Estimates for ideal, clean interfaces

| Formula | Theory | Remark | Work of separation [J/m²] |
|---|---|---|---|
| RbLuSe2(10-14)/InS(010) interface | ML-r²SCAN+rVV10 | - | 0.84 |
| I4/mmm Ca4As2O(101) on R-3m RbLuS2(0001) | ML-r²SCAN+rVV10 | - | 0.56 |
| Imma MgB7(010) on R-3m Ba3Nb2O8(01-12) | ML-r²SCAN+rVV10 | - | 1.77 |
| Pm-3m Ti3InN(100) on I4/mmm TiAl3(001) | ML-r²SCAN+rVV10 | - | 3.44 |
| trigonal Si3N4(10-10)/cubic GaN(110) interface | ML-r²SCAN+rVV10 | - | 2.52 |
| Fm-3m LaMg3(111) on Fm-3m Rh2P(100) | ML-r²SCAN+rVV10 | - | 3.79 |
| BiGaO3(100)/GeAsSe(001) interface | ML-r²SCAN+rVV10 | - | 0.39 |
| MgCu2(100)/LiTa3O8(110) interface | ML-r²SCAN+rVV10 | this method failed a lab check: work of separation | 1 |
| C2/c LiTa3O8(110) on Fd-3m C(110) | ML-r²SCAN+rVV10 | - | 1.12 |
| Pt3Si(11-1)/ThTe(110) interface | ML-r²SCAN+rVV10 | - | 2.93 |
| PbSe(111)/Ba2Bi2O5(10-1) interface | ML-r²SCAN+rVV10 | - | 0.71 |
| film of Na(110) on SrHfO3(001) | ML-r²SCAN+rVV10 | this method failed a lab check: a work of adhesion's change between two substrates | 0.71 |
| film of Sr(111) on CaTiO3(100) | ML-r²SCAN+rVV10 | this method failed a lab check: a work of adhesion's change between two substrates | 1.17 |
| In(110)/PdCoO2(01-15) interface | ML-r²SCAN+rVV10 | - | 2.58 |
| Re(0001)/CaHCl(001) interface | ML-r²SCAN+rVV10 | this method failed a lab check: work of separation | 0.35 |
| SrGa4(103)/hexagonal BN(0001) interface | ML-r²SCAN+rVV10 | this method failed a lab check: work of separation | 0.27 |
| Pd3Te2(010)/Sn(100) interface | ML-r²SCAN+rVV10 | - | 1.72 |
| HfN(100)/Re(10-11) interface | ML-r²SCAN+rVV10 | - | 3.52 |
| film of Ce(111) on TiSi(210) | ML-r²SCAN+rVV10 | this method has passed no lab check, and failed one on pairs that react | 2.54 |
| TiSi2(010) [Cmcm]/PaAs(100) interface | ML-r²SCAN+rVV10 | - | 2.34 |
| CuInSe2(101)/FeP2(010) interface | ML-r²SCAN+rVV10 | - | 0.88 |
| CsPbCl3(100)/LaCuO2(01-12) interface | ML-r²SCAN+rVV10 | - | 0.69 |
| film of TiAl(101) on diamond-structured C(001) | ML-r²SCAN+rVV10 | this method failed its lab check | 3.94 |
| MgPd(110)/triclinic HfZrO4(001) [baddeleyite (001)] interface | ML-r²SCAN+rVV10 | this method failed a lab check: work of separation | 1.37 |